According to ML-r²SCAN+D3, amorphous As33Ge18Te49 (remark: a learned potential made the glass) has a formation energy of 0.1 eV/atom.

At the ML model of a dielectric-dependent hybrid+SOC level, the interface of K₀.₅Ag₀.₅NbO₃ with LaScO₃ grown on KTa₀.₂₅Nb₀.₇₅O₃(001) (remark: this method failed a lab check) shows a conduction band step from K₀.₅Ag₀.₅NbO₃ to LaScO₃ of 3.2 eV.

According to ML-r2SCAN, orthorhombic BiCu₂Cs₄P [Amm2] has a conduction-band effective mass of 0.4 mₑ.

At the ML-r2SCAN level, the a-SiO₂/a-HfO₂ heterostructure with a ternary oxide interlayer of 75 cation% Ta and 25 cation% La (remark: a learned potential made the glass; this method failed a lab check; the HfO2 is largely crystalline) shows a change in threshold voltage of -0.26 V.

At the ML-r²SCAN+rVV10 level, amorphous 62.1SnO₂·24.1B₂O₃·13.8In₂O₃ (remark: a learned potential made the glass) shows a density ρ of 5.5 g/cm3.

At the ML model of a dielectric-dependent hybrid+SOC level, PbTiO3/BaZrO3 on LaScO3(001) (remark: this method failed a lab check) shows a conduction band step from PbTiO₃ to BaZrO₃ of 1.6 eV.

At the ML-r²SCAN with HSE06 band edges level, a Zr₃In/AlAs(001) Schottky contact (remark: this method failed a lab check) shows an n-SBH of 0.6 eV.

According to ML-r²SCAN+rVV10, HfTi2Ni9 [P4/mmm] has a predicted bandgap of 0.0 eV.

According to ML-r2SCAN, monoclinic Ga₄Ni₂Mn₃ [C2/m] has a bulk modulus B of 114 GPa.

According to ML-r2SCAN, KRh2B2 [I4/mmm] has a predicted bandgap of 0.0 eV.

According to ML-r2SCAN, hexagonal Ir₃V₂Sc [P6/mmm] has a bulk modulus B of 238 GPa.

At the ML-r²SCAN+rVV10 level, the (101) face of orthorhombic Zn(OH)₂ (zinc hydroxide) [P2₁2₁2₁] shows a surface energy of 0.7 J m-2.